Neither calculated nor measured, every value below is a machine-learned model's estimate of what the named method would find. Some random noise has been added.

The surrogate r2SCAN value of the energy of segregation (dopant at the optimal interface site minus dopant in the semiconductor) for interstitial Sc at the interface of Si(110) with an overlayer of VSi2 (remark: an idealized interface) is about -2.65 eV.
What does surrogate r2SCAN give for the interface segregation energy (lowest-energy interface site minus semiconductor bulk site) of the MoNi4/Si(111) heterointerface hosting a single Pd interstitial (remark: an idealized interface)? -1.73 eV.
Result for the Hf interstitial at the buried interface of YPd3 (relaxed from COD 1522384)-covered Si(001) (remark: an idealized interface), surrogate r2SCAN level, interfacial segregation energy: -2.44 eV.
The surrogate r2SCAN result for the interfacial segregation energy (energy at the preferred interface site, taking the semiconductor interior as zero) of amorphous Al0.8Y0.2O1.5 on Ge(001) with a single Mg atom replacing Ge at the interface (remark: an idealized interface; a learned potential made the glass) is -3.39 eV.
Result for an extra Sc atom between lattice sites at the interface of Ge(001) with an overlayer of Lu3Si5 (remark: an idealized interface), surrogate r2SCAN level, interface segregation energy (lowest-energy interface site minus semiconductor bulk site): -3.2 eV.
The surrogate r2SCAN value of the segregation energy (final minus initial energy as the dopant leaves the semiconductor interior for the best interface site) for substitutional Te at the boundary between Si(001) and a film of CuAl2 (remark: an idealized interface) is about -2.4 eV.
Question: For a single Na interstitial at the interface that Si(111) forms with Nb3Ge (remark: an idealized interface), what is the segregation energy (final minus initial energy as the dopant leaves the semiconductor interior for the best interface site) in surrogate r2SCAN? Answer: about -2.4 eV.
The predicted interfacial dopant segregation energy for a single N atom replacing Ge sitting between the HfSi2 film and the Ge(001) surface (remark: an idealized interface), using surrogate r2SCAN, is -3.4 eV.
Property: segregation energy per atom (most stable interface position minus a position inside the semiconductor); system: MoNi4 on Si(111) with one In atom in place of a host Si atom at the interface (remark: an idealized interface); surrogate r2SCAN value: -1.2 eV.
Using surrogate r2SCAN, we find that the interface segregation energy (referenced to the dopant inside the semiconductor, negative if the best interface site attracts it) for an interstitial Ag atom located at the Ge(001)/TiN boundary (remark: an idealized interface) is -2.09 eV.
With exchange and correlation described by surrogate r2SCAN, the segregation energy (final minus initial energy as the dopant leaves the semiconductor interior for the best interface site) for H at an interstitial site where Al (fcc) meets SiGe(001) (remark: an idealized interface) is -1.34 eV.
The segregation energy (best interface site versus semiconductor bulk, negative values favour pile-up) for Bi substituting for Si at the plane of contact between TiPt3 and Si(111) (remark: an idealized interface), according to surrogate r2SCAN, is about -2.1 eV.
Surrogate r2SCAN predicts the best-site segregation energy for Pt on SiGe(110) with substitutional N at the interface (remark: an idealized interface) to be -1.2 eV.
For a single Cl interstitial at an interface site in the La/Ge(111) stack (remark: an idealized interface), the solute segregation energy (energy with the dopant at its preferred interface site less that with it in the semiconductor) at the surrogate r2SCAN level of theory is -4.9 eV.
As for Ge at a site normally held by Si at the Si(001) face beneath a layer of Rh2Ge (remark: an idealized interface), the segregation energy per dopant atom with surrogate r2SCAN comes out at -0.2 eV.
If surrogate r2SCAN is used for a substitutional B atom at the interface of Er5Si3 (Mn5Si3 type) on Ge(001) (remark: an idealized interface), the resulting interface segregation energy (lowest-energy interface site minus semiconductor bulk site) is -0.6 eV.
Next is interstitial Au where YZn meets Si(001) (remark: an idealized interface), where surrogate r2SCAN puts the segregation energy (negative when the best interface site is more stable than a site inside the semiconductor) at about -3.33 eV.
System: the NiGa/SiGe(110) heterointerface hosting an interstitial W atom (remark: an idealized interface); functional: surrogate r2SCAN; segregation energy (dopant energy at the best interface site minus that inside the semiconductor): -2.8 eV.
